Estimates from a network trained on simulations:

| crystal | space group | case | method | result |
|---|---|---|---|---|
| Ca₂Tm₃As₃TeS | Cm | neutral As monovacancy, As-rich | ML-r²SCAN+rVV10 | E_f 3.67 eV |
| Nb₃B₂As (101̄0) | P6₃/mmc | - | ML-r²SCAN+rVV10 | workfunction 4.39 eV |